Predictions of a model fitted to DFT (not simulated directly).

Formula  Symmetry  System  Functional  Remark  Result
CuMg2AlSe4  I-42m  Rh_{Mg}, in the growth regime where the defect forms most readily  ML-r²SCAN with HSE06 band edges  further charges may be stable  formation energy with Fermi level in mid gap 1.52 eV
Y3CuSnSe7  P6_3  Sb_{Sn}, in the growth regime where the defect forms most readily  ML-r²SCAN+rVV10 with HSE06 band edges  further charges may be stable  formation energy with Fermi level in mid gap 0.96 eV
Al5BiP4  P2_1  Mg_{Al}, in the growth regime where the defect forms most readily  ML-r²SCAN+rVV10 with HSE06 band edges  further charges may be stable  formation energy with Fermi level in mid gap 0.74 eV
distrontium divanadate  C2/m  Se_{O}, in the growth regime where the defect forms most readily  ML-r²SCAN with HSE06 band edges  further charges may be stable  formation energy with Fermi level in mid gap 1.63 eV
SrCa2La6Se12  Pnma  B_{Se}, in the growth regime where the defect forms most readily  ML-r²SCAN+rVV10 with HSE06 band edges  further charges may be stable  formation energy with Fermi level in mid gap 2.92 eV
MgAl2Te4  P4/nbm  Te vacancy, in the growth that favours it most  ML-r²SCAN+rVV10 with HSE06 band edges  further charges may be stable  formation energy with Fermi level in mid gap 2.23 eV
Cs2BaCeSe4  P2/m  V_{Cs}, in the growth regime where the defect forms most readily  ML-r²SCAN with HSE06 band edges  further charges may be stable  formation energy with Fermi level in mid gap 0.55 eV
Ag2CdSiTeS3  Cm  Pd_{Ag}  an ML model of the study of a defect (r²SCAN, against HSE06's band edges)  further charges may be stable  defect's formation energy in mid-gap, under the growth that favours it 1.01 eV
CaAl2O4  P21/c  Ti on Al's site, in the growth that favours it most  ML-r²SCAN with HSE06 band edges  further charges may be stable  formation energy with Fermi level in mid gap -0.29 eV
CuAlBr4  Pna21  Se on Br's site  an ML model of the study of a defect (r²SCAN+rVV10, against HSE06's band edges)  further charges may be stable  defect's formation energy in mid-gap, under the growth that favours it 0.87 eV
Ga4Y2O9  P2_1  V_{Ga}, in the growth regime where the defect forms most readily  ML-r²SCAN with HSE06 band edges  further charges may be stable  formation energy with Fermi level in mid gap 3.73 eV
gudmundite (FeSbS)  -  F_{S}, in the growth regime where the defect forms most readily  ML-r²SCAN with HSE06 band edges  further charges may be stable  formation energy with Fermi level in mid gap 2.10 eV
parapierrotite (TlSb5S8)  -  S_{Tl}, in the growth regime where the defect forms most readily  ML-r²SCAN+rVV10 with HSE06 band edges  further charges may be stable  formation energy with Fermi level in mid gap 0.94 eV
ordered Hg0.25Zn0.75Te  Pmn2_1  F_{Te}, in the growth regime where the defect forms most readily  ML-r²SCAN+rVV10 with HSE06 band edges  further charges may be stable  formation energy with Fermi level in mid gap 1.63 eV
La3WO6Cl3  P63/m  H on O's site  an ML model of the study of a defect (r²SCAN, against HSE06's band edges)  further charges may be stable  defect's formation energy in mid-gap, under the growth that favours it 0.22 eV
ordered Cd0.5Zn0.5Se  Cm  In_{Cd}, in the growth regime where the defect forms most readily  ML-r²SCAN+rVV10 with HSE06 band edges  further charges may be stable  formation energy with Fermi level in mid gap -0.28 eV
Ta2Pt3S8  Pbam  V_{Pt}, in the growth regime where the defect forms most readily  ML-r²SCAN with HSE06 band edges  further charges may be stable  formation energy with Fermi level in mid gap 1.50 eV
YBiB4TeO12  R-3  Bi on Y's site, in the growth that favours it most  ML-r²SCAN with HSE06 band edges  further charges may be stable  formation energy with Fermi level in mid gap 0.06 eV
ordered Ga1.75Al0.25O3  P-1  In_{Ga}, in the growth regime where the defect forms most readily  ML-r²SCAN with HSE06 band edges  further charges may be stable  formation energy with Fermi level in mid gap 0.52 eV
hafnium dioxide  Pnma  V_{Hf}, in the growth regime where the defect forms most readily  ML-r²SCAN with HSE06 band edges  further charges may be stable  formation energy with Fermi level in mid gap 2.25 eV
ZrSn22Ir14Se3S22  I-43m  N_{S}, in the growth regime where the defect forms most readily  ML-r²SCAN with HSE06 band edges  further charges may be stable  formation energy with Fermi level in mid gap 2.72 eV
ordered CdSe0.5S0.5  P-4m2  F_{S}, in the growth regime where the defect forms most readily  ML-r²SCAN+rVV10 with HSE06 band edges  further charges may be stable  formation energy with Fermi level in mid gap 0.55 eV
CaGe2O5  Pbam  Li_{Ca}, in the growth regime where the defect forms most readily  ML-r²SCAN with HSE06 band edges  further charges may be stable  formation energy with Fermi level in mid gap 1.24 eV
CaMgTi2O6  R3  H_{i}  an ML model of the study of a defect (r²SCAN, against HSE06's band edges)  further charges may be stable  defect's formation energy in mid-gap, under the growth that favours it 0.33 eV
MgCd2S3  Imm2  H_{i}, in the growth regime where the defect forms most readily  ML-r²SCAN with HSE06 band edges  further charges may be stable  formation energy with Fermi level in mid gap 1.37 eV
Cs2HfS4  Pbca  Br_{S}  an ML model of the study of a defect (r²SCAN+rVV10, against HSE06's band edges)  further charges may be stable  defect's formation energy in mid-gap, under the growth that favours it 1.13 eV
Ag2GaBTe4  I-4  Te_{B}, in the growth regime where the defect forms most readily  ML-r²SCAN with HSE06 band edges  further charges may be stable  formation energy with Fermi level in mid gap 1.60 eV
KInSiTe4  I222  Te_{i}, in the growth regime where the defect forms most readily  ML-r²SCAN+rVV10 with HSE06 band edges  further charges may be stable  formation energy with Fermi level in mid gap 1.07 eV
CuBS2  Pca2_1  C_{i}  an ML model of the study of a defect (r²SCAN+rVV10, against HSE06's band edges)  further charges may be stable  defect's formation energy in mid-gap, under the growth that favours it 3.97 eV
Ca2HfO4  Pbam  Al_{Hf}  an ML model of the study of a defect (r²SCAN, against HSE06's band edges, with one trapped carrier's self-interaction removed)  further charges may be stable  defect's formation energy in mid-gap, under the growth that favours it 0.69 eV
cadmium(II) telluride  P6_3mc  Au_{Cd}, in the growth regime where the defect forms most readily  ML-r²SCAN+rVV10 with HSE06 band edges  further charges may be stable  formation energy with Fermi level in mid gap 0.69 eV
barium magnesium tungstate  Fm-3m  Sc_{i}, in the growth regime where the defect forms most readily  ML-r²SCAN with HSE06 band edges  further charges may be stable  formation energy with Fermi level in mid gap 1.39 eV